## PdScSr (#129)
ML-r2SCAN meta-GGA results
elastic constant (C33): 47 GPa

## V20SnAs3W16 (Immm)
ML-r2SCAN meta-GGA results
elastic constant (C33): 363 GPa

## W3Se2 (Aem2)
ML-r2SCAN meta-GGA results
elastic constant (C33): 183 GPa

## Ag9Au9Mg4Se6 (#71)
ML-r2SCAN meta-GGA results
elastic constant (C33): 100 GPa

## B3CrSi (#63)
ML-r2SCAN meta-GGA results
elastic constant (C33): 497 GPa

## GaIn2Pd9Pt12 (#1)
ML-r2SCAN meta-GGA results
elastic constant (C33): 292 GPa

## Ba3C6Ce7O22Se2 (#1)
ML-r2SCAN meta-GGA results
elastic constant (C33): 127 GPa

## Co3Ir2Rh (#123)
ML-r2SCAN meta-GGA results
elastic constant (C33): 335 GPa

## OSZn2 (#8)
ML-r2SCAN meta-GGA results
elastic constant (C33): 152 GPa

## BaCa5Y2Bi4 (P-3m1)
ML-r²SCAN+rVV10 results
elastic constant (C33): 64 GPa

## Ge2Rh2Y3 (#57)
ML-r2SCAN meta-GGA results
elastic constant (C33): 158 GPa

## As3In7Ir2Mg4Y (#12)
ML-r2SCAN meta-GGA results
elastic constant (C33): 120 GPa

## CaCdO8S2 (#119)
ML-r2SCAN meta-GGA results
elastic constant (C33): 202 GPa

## B6Ir8SrY2 (#12)
ML-r2SCAN meta-GGA results
elastic constant (C33): 372 GPa

## O2SnV (#166)
ML-r2SCAN meta-GGA results
elastic constant (C33): 345 GPa

## B2In2ScV3 (#156)
ML-r2SCAN meta-GGA results
elastic constant (C33): 224 GPa

## BeClF (Ibam)
ML-r²SCAN+rVV10 results
elastic constant (C33): 69 GPa

## InSr (#43)
ML-r2SCAN meta-GGA results
elastic constant (C33): 57 GPa

## Ba2PSb2Sc2 (#139)
ML-r²SCAN+rVV10 results
elastic constant (C33): 86 GPa

## AgGdO4Sr2 (#123)
ML-r2SCAN meta-GGA results
elastic constant (C33): 211 GPa

## Ag2PdPt2S6 (#12)
ML-r2SCAN meta-GGA results
elastic constant (C33): 100 GPa

## Hf13ZrO4 (Pmm2)
ML-r2SCAN meta-GGA results
elastic constant (C33): 261 GPa

## Sr10In3Pt3 (P63/mcm)
ML-r²SCAN+rVV10 results
elastic constant (C33): 48 GPa

## Y10Al3Ga2S5 (Cmcm)
ML-r²SCAN+rVV10 results
elastic constant (C33): 135 GPa